These calculated values have been blurred a little, so none is exact

When mobile interstitial Na in charge state +1 in Ge (diamond-cubic) is calculated with approximate r2SCAN, the activation energy for migration (in all three dimensions) is 0.59 eV.
We ran approximate r2SCAN on the +3 state of interstitially diffusing N in SnO2 (rutile) and found that its diffusion barrier (along [0 0 1]) is 0.62 eV.